# Approximate values from a learned model for real and hypothetical materials (not simulated directly)

BeCaNi2N (P4/mmm, tetragonal) by ML-r²SCAN+rVV10 → imaginary part of the dielectric constant at a wavelength of 633 nm 12
Sc2Zn3O6 (R3m, rhombohedral) by ML-DFT-r2SCAN → hole-polaron binding energy Eb 249 meV
Sr(SCN)2 (C2/c), neutral C vacancy, C-rich by ML-DFT-r2SCAN → unrelaxed defect formation energy 5 eV
ScOs2Si2 (I4/mmm) by ML-DFT-r2SCAN → universal anisotropy 0.3
NaCu(SO4)(OH) (P21/m) by ML-DFT-r2SCAN → ΔE to next CB (same spin) 0.0 eV
Sn16Ni5In2Sr (I4/mmm, tetragonal) by ML-DFT-r2SCAN → reflectivity (550 nm) 68 %
Zr4Li2O9 (C2/c, monoclinic) by ML-DFT-r2SCAN → crystal binding energy relative to isolated atoms 6.8 eV per atom
PdK2S (P63/mmc, hexagonal), neutral missing S atom by ML-DFT-r2SCAN → change in total cell magnetization due to one vacancy 0.00 μB